Estimates from a network trained on simulations for possibly hypothetical materials (not calculations).

We ran ML-r2SCAN with HSE06 band edges on TiRe/diamond(110) (remark: this method failed a lab check) and found that its electron barrier height is 4.38 eV.